Properties predicted by machine learning for known or invented materials (not calculations):

Within ML-DFT-r2SCAN, ordered BeGeAs₁.₅P₀.₅ (P3̄) is found to have an estimated V(∂Eg^dir/∂V) of 1.2 eV.